## Mg4RhPd in Fm-3m, (331) surface
ML-RPBE results
RPBE adsorption energy of H: -0.38 eV

## HfPd4Zn4 in I4/mmm, (301) surface
ML-RPBE results
RPBE adsorption energy of O: -0.93 eV

## orthorhombic Mg2FeCrO5 (010) surface in Pmc21, orthorhombic
an ML model of the study of adsorption in HSE06+D4 (starting from r2SCAN's structures) results
E_ads of CO (HSE06+D4): -0.89 eV

## hexagonal Cu3Sn2Sb (10-11) surface in P63/mmc, hexagonal
an ML model of the study of adsorption in HSE06 (starting from r2SCAN's structures) results
ΔE_S* (HSE06): -0.41 eV

## monoclinic Zr2Ti3S2 (101) surface in C2/m, monoclinic
an ML model of the study of adsorption in HSE06+D4 (starting from r2SCAN's structures) results
adsorption energy ΔE_F calculated with HSE06+D4: -2.81 eV

## Ti4Mn2As3O18 in C2/c, (11-2) surface
ML-r2SCAN results
F adsorption energy (r2SCAN): -0.13 eV

## AuPd7 in Fm-3m, (110) surface
ML-RPBE results
RPBE adsorption energy of CO: -1.56 eV

## orthorhombic Ru3Fe (010) surface in Pmmn, orthorhombic
ML-RPBE results
RPBE adsorption energy of H: -0.46 eV

## C17H16O3 in P21, (100) surface
an ML model of the study of adsorption in HSE06+D4 (starting from r2SCAN's structures) results
E_ads of OH (HSE06+D4): 1.35 eV

## TaAl3 in Fm-3m, (110) surface
ML-RPBE results
RPBE adsorption energy of H: -0.31 eV

## orthorhombic TbMo2B6 (001) surface in Immm, orthorhombic
ML-RPBE results
RPBE adsorption energy of H: -0.80 eV

## tetragonal ordered HgSn0.5Si0.5P2 (102) surface in I-42m, tetragonal
an ML model of the study of adsorption in HSE06+D4 (starting from r2SCAN's structures) results
E_ads of CO (HSE06+D4): -0.71 eV

## SmCu4Pd in F-43m, (111) surface
ML-r2SCAN results
r2SCAN Ead(H2O): -0.84 eV

## monoclinic MgMoO3 (010) surface in Cm, monoclinic
an ML model of the study of adsorption in HSE06 (starting from r2SCAN's structures) results
OH adsorption energy (HSE06): -1.17 eV

## Ag2ZnHfTe4 in I-42m, (001) surface
ML-r2SCAN results
H adsorption energy (r2SCAN): 1.28 eV

## rhombohedral Ba3Er4O9 (01-12) surface in R32, rhombohedral
an ML model of the study of adsorption in HSE06+D4 (starting from r2SCAN's structures) results
adsorption energy ΔE_H calculated with HSE06+D4: 0.26 eV

## monoclinic OsSb2O7 (22-1) surface in Cc, monoclinic
ML-RPBE results
RPBE adsorption energy of O: 2.06 eV

## cubic NbN (211) surface in Fm-3m, cubic
an ML model of the study of adsorption in HSE06+D4 (starting from r2SCAN's structures) results
adsorption energy ΔE_C calculated with HSE06+D4: 2.61 eV

## tetragonal ScGe3B3Rh8 (102) surface in P4/nmm, tetragonal
ML-RPBE results
RPBE adsorption energy of H: -0.52 eV

## MnCo4Ca5 in P4/mmm, (001) surface
ML-r2SCAN results
N adsorption energy (r2SCAN): -1.59 eV

## orthorhombic ScSbS3 (010) surface in Cmc21, orthorhombic
ML-RPBE results
RPBE adsorption energy of S: 1.20 eV

## HfPd6Ge in P4/mmm, (111) surface
an ML model of the study of adsorption in HSE06 (starting from r2SCAN's structures) results
ΔE_O* (HSE06): -0.06 eV

## tetragonal Ni21B8Mo3W2 (112) surface in P422, tetragonal
ML-RPBE results
RPBE adsorption energy of H: -0.64 eV

## NpAg3 in Pm-3m, (111) surface
ML-RPBE results
RPBE adsorption energy of H: -0.11 eV

## tetragonal TiHS (001) surface in P4/nmm, tetragonal
ML-RPBE results
RPBE adsorption energy of S: 0.57 eV

## CsCu5Ni2Pb4 in P4/mmm, (001) surface
ML-r2SCAN results
r2SCAN Ead(COOH): -0.72 eV

## monoclinic MgY2Al3 (100) surface in C2/m, monoclinic
ML-RPBE results
RPBE adsorption energy of OH: -1.75 eV

## rhombohedral Hf4SiN3 (01-18) surface in R-3m, rhombohedral
ML-RPBE results
RPBE adsorption energy of N: -1.29 eV

## trigonal LuHfBRu3 (0001) surface in P3m1, trigonal
ML-RPBE results
RPBE adsorption energy of CO: -2.31 eV

## Sc4MgIn3 in Pmma, (012) surface
ML-RPBE results
RPBE adsorption energy of S: -3.19 eV

## trigonal ordered Mg0.5Zn0.5Se0.5S0.5 (11-20) surface in P3m1, trigonal
ML-RPBE results
RPBE adsorption energy of H: 1.81 eV

## monoclinic MgZnTe2AsP3 (110) surface in P2/c, monoclinic
ML-RPBE results
RPBE adsorption energy of H: 0.09 eV